* hexagonal In2SSe (P-6m2, hexagonal), neutral missing selenium atom (v_Se), Se-rich limit: ML-r2SCAN+rVV10 defect formation enthalpy ΔHf 2.62 eV
* orthorhombic Y3NS2 (Immm, orthorhombic), neutral missing sulfur atom (v_S), S-rich limit: ML-DFT (r2SCAN) defect formation enthalpy ΔHf 4.74 eV
* rhombohedral La3SbSe3 (R3c, rhombohedral), neutral missing selenium atom (v_Se), Se-rich limit: ML-r2SCAN+rVV10 defect formation enthalpy ΔHf 4.40 eV
* AgRhSe2 (R3m), neutral Ag vacancy, Ag-rich: ML-r2SCAN+rVV10 defect formation enthalpy ΔHf 0.28 eV
* rhombohedral Ga2O3 (R-3c, rhombohedral), neutral missing oxygen atom (v_O), O-rich limit: ML-DFT (r2SCAN) defect formation enthalpy ΔHf 5.24 eV
* hexagonal BaAl4O7 (P63/m, hexagonal), neutral missing aluminum atom (v_Al), Al-rich limit: ML-DFT (r2SCAN) defect formation enthalpy ΔHf 12.67 eV
* monoclinic LiSeF5 (Cc, monoclinic), neutral missing fluorine atom (v_F), F-rich limit: ML-DFT (r2SCAN) defect formation enthalpy ΔHf 3.66 eV
* Ca2SiO4 (Pbcm), neutral O vacancy, O-rich: ML-DFT (r2SCAN) defect formation enthalpy ΔHf 6.26 eV
* Na2NiN4 (I41/a), neutral N vacancy, N-rich: ML-DFT (r2SCAN) defect formation enthalpy ΔHf 0.73 eV
* tetragonal ReCo2Pt (I-4m2, tetragonal), neutral missing rhenium atom (v_Re), Re-rich limit: ML-DFT (r2SCAN) defect formation enthalpy ΔHf 1.27 eV
* tetragonal Tb2Au2Pb (P4/mbm, tetragonal), neutral missing lead atom (v_Pb), Pb-rich limit: ML-DFT (r2SCAN) defect formation enthalpy ΔHf 1.78 eV
* trigonal La3LuO6 (P-3m1, trigonal), neutral missing oxygen atom (v_O), O-rich limit: ML-DFT (r2SCAN) defect formation enthalpy ΔHf 6.56 eV
* trigonal Sr3NiRu2O9 (P-3m1, trigonal), neutral missing strontium atom (v_Sr), Sr-rich limit: ML-DFT (r2SCAN) defect formation enthalpy ΔHf 8.44 eV
* rhombohedral NaNO3 (R3c, rhombohedral), neutral missing nitrogen atom (v_N), N-rich limit: ML-DFT (r2SCAN) defect formation enthalpy ΔHf 2.63 eV
* triclinic Cd4SnGe3N8 (P1, triclinic), neutral missing nitrogen atom (v_N), N-rich limit: ML-DFT (r2SCAN) defect formation enthalpy ΔHf 1.00 eV
* orthorhombic BaNiPuS3 (Cmcm, orthorhombic), neutral missing plutonium atom (v_Pu), Pu-rich limit: ML-DFT (r2SCAN) defect formation enthalpy ΔHf 5.04 eV
* cubic Na2CrO4 (Fd-3m, cubic), neutral missing oxygen atom (v_O), O-rich limit: ML-DFT (r2SCAN) defect formation enthalpy ΔHf 3.90 eV
* GaScN2 (P3m1), neutral N vacancy, N-rich: ML-DFT (r2SCAN) defect formation enthalpy ΔHf 3.19 eV
* monoclinic Ca2TiRuO6 (C2/m, monoclinic), neutral missing oxygen atom (v_O), O-rich limit: ML-DFT (r2SCAN) defect formation enthalpy ΔHf 4.17 eV
* orthorhombic SrYCuTeS2 (Cmcm, orthorhombic), neutral missing yttrium atom (v_Y), Y-rich limit: ML-DFT (r2SCAN) defect formation enthalpy ΔHf 6.69 eV
* HfNiCuAl (P-3m1), neutral Cu vacancy, Cu-rich: ML-DFT (r2SCAN) defect formation enthalpy ΔHf 1.50 eV
* cubic Gd2V2O7 (Fd-3m, cubic), neutral missing oxygen atom (Va_O), O-rich limit: ML-DFT (r2SCAN) defect formation enthalpy ΔHf 3.61 eV
* monoclinic KCuTiS3 (P21/m, monoclinic), neutral missing copper atom (v_Cu), Cu-rich limit: ML-r2SCAN+rVV10 defect formation enthalpy ΔHf 0.51 eV
* Hf3Mg16ZrN16 (C2/c), neutral N vacancy, N-rich: ML-DFT (r2SCAN) defect formation enthalpy ΔHf 3.78 eV